Surrogate-model predictions

## 4H-SiC in P63mc, Mg_C-N_C complex
surrogate HSE06 results
remark: shallow levels aren't counted
position of the +3/+2 level above the VBM: 0.14 eV

## wurtzite GaN in P63mc, nearest-neighbor pair of a Ga_i interstitial and a Cr atom at an interstitial site
ML-estimated HSE06 results
remark: shallow levels aren't counted
(+3/+2) level measured from the valence band maximum: 1.81 eV

## polar orthorhombic HfO2, As on Hf's site next to W on Hf's site
ML-estimated HSE06 results
remark: shallow levels aren't counted
thermodynamic -4/-5 level above the valence band: 5.45 eV

## α-Al2O3, 1NN complex of the Cu_i defect with Te on the O sublattice
ML-HSE06 results
remark: shallow levels aren't counted
transition level above valence band (+1/-1): 7.04 eV